Estimates, from a fitted model

Columns: ML-estimated bulk modulus [gigapascals]; ML-estimated Hill shear modulus [GPa]; ML-estimated Debye θ [K]; ML-estimated enthalpy of formation [eV/atom]; ML-estimated volume per atom [Å³]
orthorhombic Al2MoO6 (P212121, no. 19) | 174, 109, 731, -2.74, 10.1
Sb1.5Bi0.5O3 | 42.2, 26.8, 255, -1.40, 16.4
CdNiPtSc4 | 97, 41.2, 286, -0.69, 19.7
Mg17Rh10 | 88, 38.5, 332, -0.43, 16.9
cubic AlFeNi (Fm-3m, no. 225) | 136, 63, 427, -0.37, 12.4
Bi2InKO5 | 57, 31.7, 266, -1.52, 16.5
La0.1Zr0.9 | 77, 32.9, 242, -0.06, 25
C3K | 26.6, 12.7, 282, 0.11, 18.7
Er2Na4SSe4 | 38.4, 22.2, 239, -1.74, 25
K2Mg0.4Cu0.6SO4Br2 | 23.0, 10.8, 215, -1.80, 20
Cl4GeTl2 | 16.8, 7.5, 135, -1.01, 30
ClH4NP4S6 | 13.3, 7.4, 221, -0.26, 18.6
GeSO3 | 23.1, 16.4, 289, -1.43, 14.9
orthorhombic Li0.01C0.99N (Pnnm, no. 58) | 332, 297, 1488, 0.26, 6.5
Sr3Cr2(SiO4)3 | 146, 83, 607, -3.13, 11.8
La0.83Ca0.17MnO3 | 146, 74, 471, -2.95, 11.9
CaCd2 | 41.1, 22.3, 221, -0.32, 26
cubic Zn0.9Mn0.1Se (F-43m, no. 216) | 64, 25.7, 256, -0.85, 23
Gd3O7Ta | 142, 79, 413, -3.66, 13.7
As2Ho | 81, 47.3, 281, -1.05, 21
Na0.96Li0.04Sb5O8 | 34.1, 18.7, 249, -1.54, 17.0
cubic Zr0.86Hf0.14C0.87 (Fm-3m, no. 225) | 215, 165, 645, -1.08, 13.5
Al0.08CdGa1.92Se4 | 42.7, 21.5, 227, -0.76, 25
Si(PO4)F | 45.9, 41.4, 543, -2.84, 12.1